Estimates, from a fitted model

Table. ML-estimated temperature of fusion [K].
Li₀.₂₄Ag₀.₇₆InSe₂ (space group No. 122) is 1100
H₂Ni is 902
Cs3EuF6 is 1166
BiBr₃I₉Pr₃ is 851
MgAs2 is 1026
Te₀.₈₅Se₀.₁₅ is 674
Cl₂₁K₉Sm₃Yb is 968
GdTm is 1585
CeSn is 1753
Pd3Cl is 1175
GeLi₂Se₄Sr is 1217
O₁₂P₄Rb₂Sr is 1144
Br₅CdRb₃ is 812
CsF₇NiZr is 1225
Fe₁.₀₂₃Sb₀.₂As₀.₈ is 1269
MoV₅ is 2003